Note: every value here is a machine-learned estimate of the named method's result; none was calculated or measured. Some random noise has been added.

Property: complex binding energy (neutral defects, isolated defects minus complex); system: the As-Pd pair (As_N–Pdᵢ) in zinc-blende BN; surrogate DFT-HSE06 value: 2.1 eV.
The surrogate DFT-HSE06 number for the E<sub>bind</sub> for neutral pair from neutral constituents (energy released on pairing) of an As–Cr defect pair (As<sub>O</sub>–Cr<sub>In</sub>) in bixbyite In<sub>2</sub>O<sub>3</sub> (Ia-3, No. 206) is 0.18 eV.
For reference, the surrogate DFT-HSE06 binding energy for neutral defects (energy cost of separating the pair) for a Cr–Ni defect pair (Cr_Ga–Ni_i) in zinc-blende GaP is 0.75 eV.
Checked the surrogate DFT-HSE06 binding energy of the complex (positive if bound) for neutral pair from neutral constituents for the Al_i–Bi_O pair in HfSiO4 (I4_1/amd) and got 3.2 eV.
The binding energy (positive if they attract) (between neutral defects) for Nb on Si's site next to Te on N's site in beta-Si3N4 (P63/m), according to surrogate DFT-HSE06, is 0.9 eV.
Surrogate DFT-HSE06 puts the association energy (neutral defects, positive means attraction) for the (Mn_{i} + Ta_{W}) complex in 2H-tungsten diselenide at 1.4 eV.
Note that the surrogate DFT-HSE06 Eb for neutral defects (positive if bound) for the Ti_i–Se_Sb center in GaSb is 0.4 eV.
We report the surrogate DFT-HSE06 complex binding energy for neutral defects (positive if bound) for substitutional bismuth on the oxygen site neighboring substitutional arsenic on the silicon site in sinoite (disilicon dinitride oxide) as 4.96 eV.
Evaluating the binding energy Eb (neutral pair from neutral constituents, positive if bound) for the (Y_{Be}–Se_{O}) defect complex in wurtzite beryllium oxide with surrogate DFT-HSE06 gives -0.9 eV.
Method: surrogate DFT-HSE06; property: binding energy (positive if they attract) (between neutral defects); structure: a vacancy of O next to Hf on In's site in bixbyite In2O3 (Ia-3); value: -0.86 eV.
Entry for the Be(Zr)–Znᵢ center in zircon-type ZrSiO₄: surrogate DFT-HSE06 binding energy (positive if they attract) (between neutral defects) = 7.9 eV.
For a complex of substitutional scandium and substitutional platinum in diamond (C), the pairing energy (positive if bound) for neutral pair from neutral constituents expected from surrogate DFT-HSE06 is about 2.8 eV.
When a nearest-neighbor $\mathrm{As_{Ge}}$–$\mathrm{Cl_{i}}$ pair in quartz-type GeO$_{2}$ is treated with surrogate DFT-HSE06, the complex binding energy (neutral defects, positive if bound) is 4.2 eV.
Surrogate DFT-HSE06 predicts the binding energy (positive if they attract) (between neutral defects) for the (Na<sub>i</sub>–W<sub>i</sub>) defect complex in wurtzite BeO (P6<sub>3</sub>mc, hexagonal) to be 1.1 eV.
Result for Cr in an interstitial position next to O in an interstitial position in zinc-blende ZnTe, surrogate DFT-HSE06 level, pairing energy for neutral defects (> 0 is attractive): 3.0 eV.
